Properties predicted by machine learning (not calculations)

formula & space group & method & result \\
\hline
LiZn2PdN & P4mm & ML-r2SCAN & states at the Fermi level 0.17 per eV per atom \\
Y2CoSb6 & Fm-3m & ML-r2SCAN & interband ε2 (0.75 eV) 43 \\